Surrogate-model predictions for known or invented materials:

ML-r2SCAN meta-GGA predicts that the (13-3) surface of Sr12As2P3N3 (C2) has an E_vac − E_VBM of 2.35 eV. ML-r2SCAN meta-GGA gives a (001)-oriented HgZnZrO4 surface (P4122) an E_vac − E_VBM of 6.08 eV. ML-r2SCAN meta-GGA gives the (101) surface of SrCO3 (Pnma) an E_vac − E_VBM of 5.53 eV. ML-r2SCAN meta-GGA predicts that the (111) surface of Sr3(PO4)2 (P21/c) has an E_vac − E_VBM of 5.61 eV. ML-r2SCAN+rVV10 predicts that a (20-23)-oriented K3TlSb2Te3S2 surface (P3m1) has an E_vac − E_VBM of 4.21 eV. ML-r2SCAN meta-GGA gives the (10-1) surface of Nd2Si2O7 (P21/c) (remark: 4f levels left out) an E_vac − E_VBM of 6.00 eV. ML-r2SCAN meta-GGA predicts that the (10-1) surface of ZnGaAlSiN4 (Pc) has an E_vac − E_VBM of 5.50 eV. ML-r2SCAN+rVV10 gives a (010)-oriented CsAgHfSe3 surface (Cmcm) an E_vac − E_VBM of 1.95 eV. ML-r2SCAN+rVV10 predicts that a (10-2)-oriented Te2MnAs2 surface (C2) has an E_vac − E_VBM of 4.90 eV. ML-r2SCAN meta-GGA gives a (001)-oriented Na4SrN2 surface (I41/amd) an E_vac − E_VBM of 2.33 eV. ML-r2SCAN+rVV10 gives a (210)-oriented Na3AsS3 surface (P213) an E_vac − E_VBM of 4.46 eV. ML-r2SCAN+U predicts that a (101)-oriented Ni4Ta2O9 surface (Pbcn) has an E_vac − E_VBM of 5.84 eV. ML-r2SCAN meta-GGA predicts that a (20-1)-oriented CaCu2TiO4 surface (C2) has an E_vac − E_VBM of 4.43 eV. ML-r2SCAN meta-GGA predicts that the (010) surface of Zn4AlTaS8 (Cmmm) has an E_vac − E_VBM of 6.05 eV. ML-r2SCAN meta-GGA predicts that the (01-1) surface of K4Ag6BaF24 (P1) has an E_vac − E_VBM of 8.35 eV. ML-r2SCAN+rVV10 predicts that a (11-20)-oriented TlSbSeTe surface (P63) has an E_vac − E_VBM of 4.69 eV. ML-r2SCAN meta-GGA predicts that the (011) surface of Ga2ZrO5 (Cmcm) has an E_vac − E_VBM of 7.04 eV. ML-r2SCAN meta-GGA predicts that a (20-3)-oriented RbPd(SO4)2 surface (C2) has an E_vac − E_VBM of 7.41 eV. ML-r2SCAN meta-GGA gives a (100)-oriented CsAlO2 surface (Pna21) an E_vac − E_VBM of 3.64 eV. ML-r2SCAN+rVV10 predicts that a (001)-oriented LuICl2 surface (C2/m) has an E_vac − E_VBM of 7.33 eV. ML-r2SCAN meta-GGA gives a (4-1-32)-oriented AgBiP2Se6 surface (R-3) an E_vac − E_VBM of 5.67 eV. ML-r2SCAN meta-GGA gives the (110) surface of MgZnTe2 (I-42d) an E_vac − E_VBM of 5.82 eV. ML-r2SCAN+rVV10 predicts that the (121) surface of Rb2NdScS4 (P2/c) (remark: 4f levels left out) has an E_vac − E_VBM of 4.71 eV. ML-r2SCAN+rVV10 predicts that a (101)-oriented ZnBe2Se3 surface (Cc) has an E_vac − E_VBM of 6.19 eV. ML-r2SCAN meta-GGA predicts that a (100)-oriented MgP4Te surface (P21) has an E_vac − E_VBM of 4.98 eV. ML-r2SCAN+rVV10 predicts that the (0001) surface of KAgNi3Se4 (P6/mmm) has an E_vac − E_VBM of 2.72 eV. ML-r2SCAN meta-GGA gives a (201)-oriented Ba2Li2ThS5 surface (C2/m) an E_vac − E_VBM of 5.14 eV. ML-r2SCAN meta-GGA predicts that a (10-12)-oriented CaPbO3 surface (P63/mmc) has an E_vac − E_VBM of 6.24 eV. ML-r2SCAN meta-GGA predicts that a (001)-oriented GdPb2O4N surface (Cmcm) has an E_vac − E_VBM of 4.69 eV. ML-r2SCAN+D4 gives the (10-17) surface of MgHgI2 (R-3m) an E_vac − E_VBM of 5.81 eV. ML-r2SCAN+rVV10 predicts that the (013) surface of Zn2OSe (Immm) has an E_vac − E_VBM of 5.78 eV. ML-r2SCAN+rVV10 gives a (301)-oriented HgZn4BeSe6 surface (C222) an E_vac − E_VBM of 5.95 eV.